Surrogate-model predictions

β-Si3N4 [P63/m], Sb substituting for Si and a single Hf atom replacing Si side by side by ML-HSE06 → energy lowering upon pairing, Hf_Si(-1) + Sb_Si(-1) → Hf_Si–Sb_Si(-2) 0.29 eV
zinc-blende InP [F-43m], As on In's site next to Se on P's site by estimated HSE06 → binding energy of the complex formed via As_In(+1) + Se_P(+1) → As_In–Se_P(+2) -0.3 eV
4H-SiC [P63mc], vanadium (V, which isn't a vacancy) on Si's site next to interstitial K by ML-predicted HSE06 → association energy for neutral defects (> 0 is attractive) 2.13 eV
m-ZrO2, Ba on Zr's site next to La on Zr's site by ML-estimated HSE06 → energy gain upon Ba_Zr(-2) + La_Zr(-1) → Ba_Zr–La_Zr(-3) -0.09 eV
h-BN [P63/mmc], single Co interstitial next to Ge substituting for B by ML-estimated HSE06 → complex binding energy for total charge -2 1.07 eV
diamond cubic Si [Fd-3m], C on Si's site next to interstitial vanadium (V, which isn't a vacancy) by ML-estimated HSE06 → E$_b$ for $\mathrm{C_{Si}}^{0}$ + $\mathrm{vanadium_{i}}^{2+}$ -> ($\mathrm{C_{Si}}$-$\mathrm{vanadium_{i}}$)$^{2+}$ (positive means attraction) -0.03 eV
wurtzite AlN, O_i defect paired with a single Fe interstitial at nearest-neighbour distance by ML-estimated HSE06 → binding energy (positive if they attract) (Fe_i(0) + O_i(0) → Fe_i–O_i(0)) 1.86 eV
ZnTe [F-43m], Fe_i-H_i pair by ML-estimated HSE06 → stabilization energy of the pair in Fe_i(0) + H_i(-1) → Fe_i–H_i(-1) 0.32 eV
zinc-blende BAs, F on As's site next to interstitial H by ML-estimated HSE06 → neutral-state association energy 2.58 eV
A-La2O3, complex of a La atom at an interstitial site and a Li_i interstitial by ML-HSE06 → energy released by the reaction La_i(+3) + Li_i(+1) → La_i–Li_i(+4) -0.17 eV
ZrSiO4 [I41/amd], substitutional B on the Si site directly beside the Al_Zr substitutional defect by surrogate HSE06 → binding energy with pair and constituents neutral 1.18 eV
bulk 2H-MoS2, one Li atom in place of a host Mo atom next to interstitial K by surrogate HSE06 → binding energy, neutral complex from neutral partners 2.19 eV
rhombohedral LaAlO3, Cd_Al-Ti_La pair by estimated HSE06 → binding energy for Cd_Al(-1) + Ti_La(0) → Cd_Al–Ti_La(-1) 0.38 eV
corundum (Al2O3), C at an interstitial site in the first coordination shell of Mg occupying one Al site by estimated HSE06 → complex binding energy, Mg_Al(-1) + C_i(-1) → Mg_Al–C_i(-2) -0.14 eV
β-Ga2O3, Ge on Ga's site next to interstitial Ga by ML-predicted HSE06 → binding energy (positive if they attract) (Ge_Ga(+1) + Ga_i(+3) → Ge_Ga–Ga_i(+4)) -1.07 eV
monoclinic HfO2 [P21/c], P substituting for Hf in the first coordination shell of a single P atom replacing Hf by estimated HSE06 → binding energy (positive if they attract) (P_Hf(-1) + P_Hf(-1) → P_Hf–P_Hf(-2)) 0.8 eV
wurtzite GaN, substitutional Sr on the Ga sublattice paired with interstitial F by estimated HSE06 → stabilization energy of the pair in Sr_Ga(-1) + F_i(+1) → Sr_Ga–F_i(0) 1.26 eV
cubic GaSb, Sn in place of one Ga atom beside a Ge atom occupying a Ga site by estimated HSE06 → reaction energy gain for Ge_Ga(+1) + Sn_Ga(+1) → Ge_Ga–Sn_Ga(+2) -0.22 eV
hafnon, HfSiO4, In_Hf-Sc_Si pair by ML-HSE06 → pair binding energy (In_Hf(0) + Sc_Si(+1) → In_Hf–Sc_Si(+1)) 0.7 eV
MgO [Fm-3m], C_O-Y_Mg complex by ML-estimated HSE06 → binding energy (positive if they attract) (C_O(-1) + Y_Mg(+1) → C_O–Y_Mg(0)) 0.93 eV
diamond, Ge_C-Mo_C pair by ML-HSE06 → neutral binding energy -0.77 eV
alpha-Ge, interstitial Cu next to interstitial Li by ML-estimated HSE06 → charge-conserving binding energy for Cu_i(+1) + Li_i(+1) + 2 e⁻ → Cu_i–Li_i(0) 0.08 eV
zinc-blende AlAs, single Si atom replacing Al paired with Ti on the Al sublattice at nearest-neighbour distance by ML-HSE06 → pair binding energy at total charge +2 -0.3 eV
Hf0.5Zr0.5O2 in hafnia's polar orthorhombic form, with Hf and Zr in alternate (001) planes, Be on Hf's site next to Ta on Hf's site by estimated HSE06 → binding energy (positive if they attract) (Be_Hf(-2) + Ta_Hf(-1) → Be_Hf–Ta_Hf(-3)) -0.05 eV
bixbyite In2O3, F interstitial and an interstitial Cu atom side by side by surrogate HSE06 → binding energy (attraction positive) for Cu_i(+1) + F_i(-1) → Cu_i–F_i(0) 0.74 eV
InGaZnO4 [P2/m], substitutional titanium on the indium sublattice beside calcium at an indium site, an ordered alloy by surrogate HSE06 → binding energy (positive if they attract) (Ca_In(0) + Ti_In(+1) → Ca_In–Ti_In(+1)) 0.22 eV
cubic Sc2O3, nearest-neighbour pair of an empty O lattice site and an interstitial Mn atom by ML-HSE06 → pair binding energy (v_O(+2) + Mn_i(+3) → v_O–Mn_i(+5)) -1.18 eV
α-quartz SiO2, nearest-neighbor pair of a sodium interstitial and barium replacing a silicon atom by ML-HSE06 → neutral binding energy 6.87 eV
wurtzite BeO [P63mc], H interstitial paired with Nb at a site normally held by Be at nearest-neighbour distance by ML-predicted HSE06 → energy lowering upon pairing, Nb_Be(-1) + H_i(-1) → Nb_Be–H_i(-2) 0.78 eV
cuprite Cu2O, complex of Ge substituting for Cu and a single N atom replacing O at nearest-neighbour separation by estimated HSE06 → charge-neutral pair binding energy 2.05 eV
cubic Y2O3 [Ia-3], As atom occupying an Y site paired with F at an O site by ML-predicted HSE06 → binding energy when E_F lies at the conduction band's bottom 1.17 eV
α-quartz GeO2 [P3121], one Sn atom in place of a host Ge atom and the Sr-on-Ge substitution side by side by ML-estimated HSE06 → equilibrium binding energy at the conduction band's bottom -0.03 eV